Properties predicted by machine learning for real and hypothetical materials (not calculations)

Crystal & Space group & Functional & E$_{form}$ [eV atom⁻¹] \\
\hline
BaPd5As3 & Cmcm & ML-DFT (r2SCAN) & -0.68 \\